| crystal | method | remark | low-frequency dielectric constant |
|---|---|---|---|
| amorphous K26Sr15Te31Se28 | ML-r²SCAN | a learned potential made the glass | 16 |
| Hf$_{0.41}$La$_{0.29}$Y$_{0.2}$Si$_{0.1}$O$_{1.15}$N$_{0.4}$ glass | ML-r²SCAN | a learned potential made the glass | 21 |
| Zr$_{0.84}$Hf$_{0.16}$O$_{2}$ glass | ML-r²SCAN | a learned potential made the glass | 24 |
| amorphous Fe67Al33 oxynitride with 29% N | ML-r²SCAN | a learned potential made the glass | 14 |
| BaO-Bi$_{2}$O$_{3}$-La$_{2}$O$_{3}$ glass (25.2 mol% Bi$_{2}$O$_{3}$ and 7.3 mol% La$_{2}$O$_{3}$, balance BaO) | ML-r²SCAN | a learned potential made the glass | 16 |
| amorphous Ga59In23Sn18 oxide | ML-r²SCAN | a learned potential made the glass | 13 |
| S$_{49}$Ge$_{27}$Si$_{24}$ glass | ML-r²SCAN | a learned potential made the glass | 9 |
| amorphous Zn66Sn19Mg8W7 oxide | ML-r²SCAN | a learned potential made the glass | 14 |
| amorphous Nb53Fe26La21 oxide | ML-r²SCAN | a learned potential made the glass | 22 |
| amorphous Si92N8 at 2.456 g/cm³ | ML-r²SCAN | a learned potential made the glass | 18 |
| ZrO$_{2}$-Bi$_{2}$O$_{3}$-TiO$_{2}$ glass (22 mol% Bi$_{2}$O$_{3}$ and 22 mol% TiO$_{2}$, balance ZrO$_{2}$) | ML-r²SCAN | a learned potential made the glass | 26 |
| Si$_{0.53}$Mg$_{0.42}$Y$_{0.05}$O$_{0.95}$N$_{0.41}$ glass | ML-r²SCAN | a learned potential made the glass | 9 |
| Te$_{55}$Ge$_{25}$As$_{12}$Se$_{8}$ glass | ML-r²SCAN | a learned potential made the glass | 22 |
| P$_{2}$O$_{5}$-doped Al$_{2}$O$_{3}$ glass (8 mol% P$_{2}$O$_{5}$) | ML-r²SCAN | a learned potential made the glass | 8 |
| GeO$_{2}$-Ta$_{2}$O$_{5}$ glass (28.2 mol% Ta$_{2}$O$_{5}$, balance GeO$_{2}$) | ML-r²SCAN | a learned potential made the glass | 11 |
| SrO-In$_{2}$O$_{3}$-Ga$_{2}$O$_{3}$-SiO$_{2}$ glass (20.5 mol% SiO$_{2}$, 16 mol% In$_{2}$O$_{3}$ and 12.2 mol% Ga$_{2}$O$_{3}$, balance SrO) | ML-r²SCAN | a learned potential made the glass | 12 |